Neural-network predictions for possibly hypothetical materials (not simulated directly):

According to ML-HSE, a substitutional N impurity at the O site in CuAlO₂ in No. 166 (remark: further charges may be stable) has a charge-state transition level (0/-) referenced to the VBM of 0.68 eV.